Estimated by a model fitted to DFT

When an interstitial beryllium atom neighboring arsenic replacing boron in c-BN is calculated with ML-HSE06 (remark: shallow levels aren't counted), the (1−/2−) double acceptor level below the conduction band is 0.25 eV. We ran ML-HSE06 on interstitial gallium neighboring arsenic replacing gallium in GaN (gallium nitride) (remark: shallow levels aren't counted) and found that its (3+/1+) transition level below the conduction band is 1.41 eV. We ran estimated HSE06 on the nitrogen–vacancy pair moving on the carbon sublattice in 4H-SiC (P6₃mc) (neutral) and found that its migration barrier is 4.08 eV. We ran ML-HSE06 on tantalum replacing tungsten neighboring niobium replacing tungsten in 2H-WSe₂ (remark: shallow levels aren't counted) and found that its (1−/2−) double acceptor level above the valence band is 0.4 eV. We ran estimated HSE06 on gallium replacing silicon neighboring silver replacing germanium in zinc blende Si₀.₅Ge₀.₅ (long-range-ordered alloy) (remark: shallow levels aren't counted) and found that its (1−/2−) double acceptor level above the valence band is 0.85 eV. When niobium replacing indium neighboring beryllium replacing indium in InP (indium phosphide) is calculated with estimated HSE06 (remark: shallow levels aren't counted), the (0/1−) acceptor level above the valence band is 1.29 eV. We ran surrogate HSE06 on the sulfur–vacancy pair moving on the oxygen sublattice in garnet Y₃Al₅O₁₂ (Ia3̄d) (+2 charge state) and found that its migration barrier is 1.88 eV. We ran ML-predicted HSE06 on an interstitial manganese atom neighboring zirconium replacing zinc in ZnSe (zinc selenide) and found that its pairing energy for (Zr_Zn-Mnᵢ)¹⁺ formed from Zr_Zn¹⁺ + Mnᵢ⁰ (positive if bound) is 0.87 eV. When sodium replacing aluminum neighboring gallium replacing aluminum in corundum (Al₂O₃) is calculated with surrogate HSE06, the pairing energy for (Ga_Al-Na_Al)¹⁺ formed from Ga_Al⁰ + Na_Al¹⁺ (positive if bound) is 0.13 eV. When yttrium replacing titanium neighboring barium replacing titanium in anatase TiO₂ (I4₁/amd) is calculated with ML-predicted HSE06, the pairing energy for (Ba_Ti-Y_Ti)¹⁻ formed from Ba_Ti⁰ + Y_Ti¹⁻ (positive if bound) is 0.18 eV. We ran ML-HSE06 on an interstitial copper atom neighboring fluorine replacing oxygen in monoclinic HfO₂ and found that its pairing energy for neutral defects (positive if bound) is 1.45 eV. We ran surrogate HSE06 on interstitial Cu next to interstitial Na in diamond-cubic Ge (Fd-3m) (remark: shallow levels aren't counted) and found that its (2+/0) transition level above the valence band is 0.64 eV. We ran surrogate HSE06 on C on Si's site next to Cu on Si's site in alpha-quartz SiO2 (P3221) (remark: shallow levels aren't counted) and found that its (1−/2−) double acceptor level below the conduction band is 4.22 eV. When an interstitial manganese atom neighboring a substitutional phosphorus atom in Si is calculated with ML-predicted HSE06 (remark: shallow levels aren't counted), the (2+/1+) double donor level above the valence band is 0.54 eV. When an interstitial iron atom neighboring silver replacing gallium in monoclinic InGaZnO₄ (indium gallium zinc oxide) (P2/m) (long-range-ordered alloy) is calculated with ML-estimated HSE06 (remark: shallow levels aren't counted), the (2+/1+) double donor level above the valence band is 0.62 eV. When manganese replacing aluminum neighboring carbon replacing nitrogen in AlN (aluminum nitride) is calculated with ML-HSE06, the pairing energy for neutral defects (positive if bound) is 1.32 eV.